# Estimates from a network trained on simulations for materials that may not exist (not first-principles results)

## InP(110) on SrPd₂(111)
ML-r2SCAN+rVV10 results
remark: this method failed a lab check
work of separation: 1.7 J/m²

## CaSe(100) on hexagonal Si₃N₄(10-10)
ML-r2SCAN+rVV10 results
remark: this method failed a lab check
work of separation: 1.2 J/m²

## NbSi₂(0001) on TlI(010)
ML-r2SCAN+rVV10 results
remark: this method failed a lab check
work of separation: 0.7 J/m²

## SmSF(001) on hexagonal CdSe(10-10)
ML-r2SCAN+rVV10 results
remark: this method failed a lab check
work of separation: 0.4 J/m²

## TbZn(110) on Pt(111)
ML-r2SCAN+rVV10 results
remark: this method failed a lab check
work of separation: 4.5 J/m²

## cubic TaN(100) on NbGa₃(001), coincidence cell 3
ML-r2SCAN+rVV10 results
remark: this method failed a lab check
work of separation: 2.5 J/m²

## Mg(0001) on CoB(001), coincidence cell 4
ML-r2SCAN+rVV10 results
remark: this method failed a lab check
work of separation: 2.9 J/m²

## TmMg(110) on CoPt(001)
ML-r2SCAN+rVV10 results
remark: this method failed a lab check
work of separation: 4.6 J/m²